# A fitted model's guesses

crystal & space group & system & method & remark & result \\
\hline
Ni (111)/single-layer α-In$_{2}$Se$_{3}$ (tetrahedral In down) junction & - & - & ML-r2SCAN+rVV10 with HSE06 band edges & this method failed a lab check & n-SBH 0.25 eV \\
KCuNiF$_{6}$ & Pnma, no. 62 & - & ML-r2SCAN+U and HSE06 & - & low-frequency dielectric constant 6.7 \\
Rh$_{2}$S$_{3}$ (102) surface & Fddd, no. 70 & - & ML-r2SCAN & - & surface energy γ 0.81 J/m^2 \\
AgSnBr$_{3}$ (11$\bar{2}$) surface & P2$_{1}$/m, no. 11 & - & ML-RPBE & - & N adsorption energy (RPBE) 2.66 eV \\
Al$_{x}$Ga$_{1-x}$As (x = 0.9375)/GaAs$_{1-x}$Sb$_{x}$ (x = 0.5) on a (110) AlAs substrate & - & - & ML-HSE06+SOC & this method failed a lab check & band offset VBM(Al$_{0.9375}$Ga$_{0.0625}$As) − VBM(GaAs$_{0.5}$Sb$_{0.5}$) -1.23 eV \\
Ni$_{2}$(CN$_{2}$)F$_{2}$ & P$\bar{3}$m1, no. 164 & absolute temperature 300 K & ML-r2SCAN & - & isotope-pure lattice thermal conductivity (LTC) 7.9 W m-1 K-1 \\
Y$_{4}$PtS$_{2}$ (131) surface & Cmcm, no. 63 & - & ML-r2SCAN & - & surface energy γ 1.00 J/m^2 \\
SmY$_{3}$(NdO$_{3}$)$_{4}$ & R32, no. 155 & - & ML-HSE06 & - & high-frequency dielectric constant ε$_{∞}$ 3.69 \\
Li$_{6}$P$_{3}$IrO$_{13}$ & Cm, no. 8 & - & ML-r2SCAN, averaged at 300 K, over all directions & - & average hole effective mass 12.3 mₑ \\
ZrW2O8 & C2/m & Au on Zr's site & ML-HSE06 & further charges may be stable & trap level E$_{t}$ − E$_{v}$ (0/1-) 1.72 eV \\
YAuGe & F$\bar{4}$3m, no. 216 & - & ML-r2SCAN & - & hole effective mass 0.34 mₑ \\
SiC$_{9}$N$_{1.111}$ glass (3.321 g/cm3) & - & - & ML-r2SCAN+rVV10 & a learned potential made the glass & E$_{form}$ 0.46 eV atom⁻¹ \\
double-layer NiO & - & - & ML-r2SCAN+rVV10 & this method failed a lab check & work of adhesion 0.503 J/m^2 \\
Sr3AlPd7Se & C2 & - & ML-r2SCAN & - & Drude plasma energy ħΩ_p 2.41 eV \\
Sr2MgBiSb & Cmc21 & Bi vacancy & ML-HSE06 & further charges may be stable & trap level E$_{t}$ − E$_{v}$ (1+/0) 1.07 eV \\
Sr$_{3}$CaHf$_{6}$C$_{6}$O$_{4}$ & Pm, no. 6 & - & ML-PBEsol & - & ΔH$_{f}$ -1.58 eV atom⁻¹ \\